# Properties predicted by machine learning for possibly hypothetical materials (not simulated directly)

| formula | symmetry | system | theory | surface energy per unit area [J m⁻²] |
|---|---|---|---|---|
| (10-17) Sc<sub>4</sub>CuAu<sub>2</sub>Zn surface | No. 166 | - | ML-r²SCAN | 1.39 |
| NaBiF6 | R-3 | (10-14) surface | ML-r²SCAN | 0.24 |
| (201) ZrPtIr surface | No. 62 | - | ML-r²SCAN | 2.07 |
| (001) Ce<sub>5</sub>Zn<sub>5</sub>Pt<sub>2</sub> surface | No. 12 | - | ML-r²SCAN | 0.98 |